amorphous Si22.4Ti12B4.3O33.7N27.6; ML-r2SCAN+rVV10 (remark: a learned potential made the glass); formation energy -2.1 eV/atom
GeI2Br2 (space group F-43m, #216); ML-r2SCAN+rVV10; bulk modulus 8 GPa
BaYCuAs2(11-20) surface (space group P6_3mc, #186); ML-r2SCAN; ionization energy 3.5 eV
LiMgPt (space group Cmcm, #63); ML-r2SCAN; plasma energy in r2SCAN 5.5 eV
Hf3SiPd(0 1 1) surface (space group Cmcm, #63); ML-r2SCAN; work function 3.9 eV
Ta3Pd3Pt2 (space group Pmmm), (121) surface; ML-r2SCAN; surface energy 2.1 J/m²
TaPdAl2 (space group I4/mmm), (111) surface; ML-r2SCAN; work function 4.4 eV
Na2ThAs2 (space group P-3m1, #164), point defect V_{As}; ML-HSE06 (remark: further charges may be stable); transition level above valence band (0/-1) 1.9 eV
Na2BeSiSe4 (space group I-42m, #121); ML-HSE06; predicted band gap 3.0 eV
amorphous germanium-antimony-tellurium-selenium (13 at.% Ge, 34 at.% Sb, 13 at.% Te and 40 at.% Se); ML-r2SCAN+rVV10 (remark: a learned potential made the glass); Young's modulus 21 GPa
Na3Cu3As2(10-11) surface (space group R-3m, #166), from the bulk band edges; ML-r2SCAN+rVV10; ionization energy 3.1 eV
Sr3Sc(CN2)2F5 (space group Cm, #8), vacancy-mediated fluorine self-diffusion, ion charge: -1, path: the easiest; ML-HSE06 on a learned potential's paths; migration barrier 0.6 eV